Source of all values: a machine-learned model estimating the named method's output, not calculations or measurements. Some random noise has been added.

System: substitutional O next to Nb in an interstitial position in diamond-cubic germanium (Fd-3m); functional: estimated HSE; association energy for neutral defects (> 0 is attractive): 2.9 eV.
In the estimated HSE description of the N_Si-B_i associate in zinc-blende SiGe (F-43m, ordered alloy structure), the binding energy (positive if they attract) (between neutral defects) is about 4.14 eV.
With estimated HSE, the trap binding energy (last interstitial only, all species neutral, positive if trapped) for a vacant site bordered by four C in substitutional positions in Ge (germanium) with a single vanadium interstitial attached is 4.68 eV.
For interstitial Sc next to interstitial Ti in diamond cubic Si (Fd-3m), the binding energy of the complex (neutral defects, isolated defects minus complex) at the estimated HSE level of theory is 1.1 eV.
Checked the estimated HSE complex binding energy (neutral pair from neutral constituents, energy released on pairing) for Ga on Si's site next to interstitial B in diamond cubic Si (Fd-3m) and got 1.6 eV.
The entry for the defect in diamond cubic Si (Fd-3m) made by adding the Mo interstitial to a cluster of two Al substituted next to a vacancy (remark: all defects neutral) records the estimated HSE incremental interstitial binding energy as 2.41 eV.
According to estimated HSE, the complex binding energy (positive means attraction) for neutral pair from neutral constituents for vanadium at an interstitial site paired with a substitutional Nb dopant in diamond-cubic germanium (#227) equals about 1.8 eV.
The short answer is that the estimated HSE stepwise interstitial binding energy for diamond cubic Si containing the W interstitial attached to a vacancy decorated with four Te on adjacent substitutional sites (remark: all defects neutral) is 0.19 eV.
Method: estimated HSE; property: trap binding energy (last interstitial only, all species neutral, positive if trapped); structure: one Pt atom in an interstitial position added to the vacancy-dopant cluster BeV in diamond-cubic Ge (Fd-3m); value: 3.9 eV.
According to estimated HSE, the binding energy of the added interstitial for the vacancy-dopant cluster Be4V in diamond cubic Si (Fd-3m) with the B interstitial attached (remark: all defects neutral) equals 3.8 eV.
Applied to S on Si's site next to interstitial Al in diamond cubic Si (Fd-3m), estimated HSE gives the binding energy (positive if they attract) (between neutral defects) as 2.1 eV.
[estimated HSE] The pairing energy for neutral defects (isolated defects minus complex) for a palladium–antimony defect pair (Pd_i–Sb_Ge) in zinc blende SiGe (F-43m, #216, an ordered alloy) is 0.51 eV.
Estimated HSE puts the binding energy (positive if they attract) (between neutral defects) for substitutional bromine next to substitutional bismuth in diamond cubic Si at about 1.4 eV.
This section concerns interstitial F next to interstitial Pt in zinc-blende SiGe (F-43m, an ordered alloy), whose pair binding energy for neutral pair from neutral constituents (energy cost of separating the pair) in estimated HSE is 1.77 eV.
